Surrogate-model predictions (not first-principles results).

HfCo on 4H-SiC(0001̄) was studied in ML-r2SCAN, where its interface energy equals 1.9 J/m².

Within ML-r2SCAN, W₅Si₃ on Si(110) is found to have an interface energy of 1.4 J/m².

Zn on CdZnTe₂(110) was studied in ML-r2SCAN, where its interface energy equals 0.6 J/m².

Within ML-r2SCAN, Y₅Si₃ on ZnTe(001) is found to have an interface energy of -0.7 J/m².

VP on GaN(0001̄) was studied in ML-r2SCAN, where its interface energy equals 1.4 J/m².

Within ML-r2SCAN, PdCu on 3C-SiC(001) is found to have an interface energy of 0.7 J/m².

Zr₂Cu on InAs(001) was studied in ML-r2SCAN, where its interface energy equals -0.8 J/m².

Within ML-r2SCAN, InBi on GaN(101̄0) is found to have an interface energy of 1.4 J/m².

Within ML-r2SCAN, LaH₂ on Ga₂AsP(001) is found to have an interface energy of -0.8 J/m².

Within ML-r2SCAN, MoIr3 on AlGaAs2(001) is found to have an interface energy of 1.3 J/m².

Fe₃Si on F-terminated diamond(110) was studied in ML-r2SCAN, where its interface energy equals -2.1 J/m².

Within ML-r2SCAN, Pd₅In₃ on InP(001) is found to have an interface energy of 0.7 J/m².